Surrogate-model predictions

film of orthorhombic Nb3B4(001) on bcc Ra(100) by estimated r2SCAN+rVV10 -> work of separation 1.1 J/m²
film of orthorhombic PtGe(001) on PuBr3-type DyCl3(010) by estimated r2SCAN+rVV10 (remark: this method failed a lab check: work of separation) -> work of separation 0.4 J/m²
film of rhombohedral Bi(0001) on cubic YB12(111) by estimated r2SCAN+rVV10 -> work of separation 0.9 J/m²
film of tetragonal Nb4O5(201) on fluorite-type HgF2(111) by estimated r2SCAN+rVV10 (remark: this method failed a lab check: work of separation) -> work of separation 3.1 J/m²
film of α-MoB(001) on hexagonal LaGa2(0001) by estimated r2SCAN+rVV10 -> work of separation 2.9 J/m²
Fm-3m Co2MnSi(111) on Cmce Ga(100) by estimated r2SCAN+rVV10 -> work of separation 3.4 J/m²
Pm-3m MgAu(110) on Cmcm Hf3AlN(001) by estimated r2SCAN+rVV10 -> work of separation 2.3 J/m²
film of orthorhombic Ru5Si3(100) on orthorhombic ZrPtGe(101) by estimated r2SCAN+rVV10 -> work of separation 4.8 J/m²
film of TaN(10-11) [P-62m] on orthorhombic MgSiN2(010) by estimated r2SCAN+rVV10 (remark: this method failed a lab check: work of separation) -> work of separation 2.2 J/m²
film of monoclinic CuAl(001) on hexagonal WC(10-10) by estimated r2SCAN+rVV10 -> work of separation 3.6 J/m²
film of C40 NbGe2(0001) on rhombohedral InF3(0001) by estimated r2SCAN+rVV10 (remark: this method failed a lab check: work of separation) -> work of separation 1.2 J/m²
film of orthorhombic KCuO2(110) on rhombohedral B6As(01-12) by estimated r2SCAN+rVV10 -> work of separation 2.2 J/m²